| formula | theory | remark | work of separation [J/m²] |
|---|---|---|---|
| orthorhombic La3TaO7 (100) with a tetragonal SrWO4 (001) overlayer | ML-r2SCAN+rVV10 | this method failed a lab check | 0.77 |
| trigonal Te (10-10) with a cubic Th3P4 (110) overlayer | ML-r2SCAN+rVV10 | this method failed a lab check | 1.21 |
| cubic Cu (110) with a triclinic CaGe2O5 (100) overlayer, fit 4 | ML-r2SCAN+rVV10 | this method failed a lab check | 1.38 |
| tetragonal AuBr (001) with a cubic Li3NbO4 (100) overlayer, fit 2 | ML-r2SCAN+rVV10 | this method failed a lab check | 0.27 |
| tetragonal Cu2ZnSnS4 (100) with a cubic Na (110) overlayer | ML-r2SCAN+rVV10 | this method failed a lab check | 1.58 |
| tetragonal InPS4 (100) with a hexagonal LiPd (0001) overlayer | ML-r2SCAN+rVV10 | this method failed a lab check | 1.80 |
| rhombohedral RbErO2 (0001) with a cubic ScNiSb (110) overlayer | ML-r2SCAN+rVV10 | this method failed a lab check | 0.37 |
| hexagonal AuSn (10-10) with a cubic PtIn2 (110) overlayer | ML-r2SCAN+rVV10 | this method failed a lab check | 1.54 |